ML estimates for real and hypothetical materials (not calculations):

LiCs2IrBr6 [P-3m1] by ML-r²SCAN+rVV10 → hole mass 4 m_e
LiY(SO4)2 [P21/m] by ML-r²SCAN → hole mass 6 m_e
MgSiO3 [Pna21] by ML-r²SCAN → hole mass 9 m_e
C32H20Co2P2O8 [C2/m] by ML-r²SCAN+rVV10 → hole mass 15 m_e
LiSrAgSiS4 [I-4] by ML-HSE06 + SOC → hole mass 0.7 m_e
Sc6Ge9Te2Se19 [C2/m] by ML-r²SCAN+rVV10 → hole mass 0.7 m_e
Ag2CaF4 [I-42m] by ML-r²SCAN+rVV10 → hole mass 5 m_e
Na8P8O24·6H2O [P-1] by ML-r²SCAN → hole mass 24 m_e
KTcS4 [Pnma] by ML-r²SCAN → hole mass 2.1 m_e
Ti3Sn4OsO16 [P63/m] by ML-r²SCAN+rVV10 → hole mass 4 m_e
Ra2ZrSnO6 [Fm-3m] by ML-r²SCAN → hole mass 2.3 m_e
Rh2FeInO6 [R3] by ML-r²SCAN+U → hole mass 4 m_e
CsInSnBr6 [P312] by ML-r²SCAN+rVV10 → hole mass 12 m_e
Cs4Zr5O12 [R-3m] by ML-r²SCAN+rVV10 → hole mass 4 m_e
Ti13Fe2W3O35 [P-1] by ML-r²SCAN+U → hole mass 20 m_e
NaAg3Cl4 [I-42m] by ML-r²SCAN+rVV10 → hole mass 1.6 m_e